Machine-learning estimates, not calculations

estimated r²SCAN+rVV10 gives Cs₂S₃(110)/NaTmS₂(0001) a work of separation W_sep of 0.53 J m-2.
estimated r²SCAN+rVV10 gives HfH₂(101)/Cu₂WS₄(001) (remark: this method failed a lab check: work of separation) a work of separation W_sep of 0.78 J m-2.
estimated r²SCAN+rVV10 predicts that R-3 Mo3Te4(01-12) on P4/nmm LaCuOSe(102) (remark: this method failed a lab check: work of separation) has a work of separation W_sep of 0.5 J m-2.
estimated r²SCAN+rVV10 predicts that Ag(110)/MnF₂(100) (remark: this method failed a lab check: work of separation) has a work of separation W_sep of 0.54 J m-2.
estimated r²SCAN+rVV10 predicts that I4/mmm HfH2(101) on Cmcm HfSi2(001) has a work of separation W_sep of 2.41 J m-2.
estimated r²SCAN+rVV10 predicts that I4/mcm AgAuF4(110) on Fm-3m KBr(110) has a work of separation W_sep of 0.79 J m-2.
estimated r²SCAN+rVV10 gives Cs₂PbCl₆(110)/La₂Hf₂O₇(110) a work of separation W_sep of 0.75 J m-2.
estimated r²SCAN+rVV10 predicts that Ni₃P(100)/RbLaS₂(101̄4) (remark: this method failed a lab check: work of separation) has a work of separation W_sep of 1.36 J m-2.
estimated r²SCAN+rVV10 predicts that Pnma Ru2Si(100) on P63mc ZnS(10-10) [4H polytype] (remark: this method failed a lab check: work of separation) has a work of separation W_sep of 1.98 J m-2.
estimated r²SCAN+rVV10 predicts that AuZn(100)/Gd₂BiO₂(001) has a work of separation W_sep of 2.51 J m-2.
estimated r²SCAN+rVV10 gives CuAu(001)/CoSi(100) a work of separation W_sep of 3.34 J m-2.
estimated r²SCAN+rVV10 gives LaSn₃(100)/YB₂(101̄0) a work of separation W_sep of 3.13 J m-2.
estimated r²SCAN+rVV10 predicts that Mo₃Ga(110)/Sr₂Ta₂O₇(010) (remark: this method failed a lab check: work of separation) has a work of separation W_sep of 1.69 J m-2.
estimated r²SCAN+rVV10 gives Pnma NiSi(111) on C2/m Ga4GeO8(001) (remark: this method failed a lab check: work of separation) a work of separation W_sep of 2.18 J m-2.
estimated r²SCAN+rVV10 gives Ag(001) on NaTaO3(001) (orthorhombic perovskite structure) (remark: this method failed a lab check: a work of adhesion's change between two substrates) a work of separation W_sep of 0.65 J m-2.
estimated r²SCAN+rVV10 predicts that CoSn(202̄1)/NbRh₃(111) has a work of separation W_sep of 3.8 J m-2.